Output of a DFT surrogate for real and hypothetical materials:

Compound & Symmetry & Case & Theory & Result \\
\hline
Fe5CoNiP5Pd8 & Pm & - & ML-r²SCAN & E_form -0.36 eV per atom \\
Rb2Sc(IO3)6 & P-1 & neutral vacant O site (Va_O), O-rich & ML-r²SCAN & formation energy E_f 0.10 eV \\